Compound; Space group; Method; Splitting between the lowest and second-lowest conduction bands [eV]
monoclinic RbSrNiBr₅; C2/c; ML-r²SCAN+rVV10; 0.1
monoclinic Cs₃TaGa₂Te₇S₂; C2; ML-r²SCAN+rVV10; 0.2